Machine-learning estimates for real and hypothetical materials

formula, space group, theory, elastic anisotropy index Aᵁ
Ca₃Rh₂Si₄, "C2/m, #12", ML-DFT (r2SCAN), 0.85
La₂MgWO₆, "C2/c, #15", ML-r²SCAN+U, 0.42
CaCrPb, P4/nmm, ML-r²SCAN+rVV10, 0.39
KCa₃(CO₃)₄, "R32, #155", ML-DFT (r2SCAN), 1.61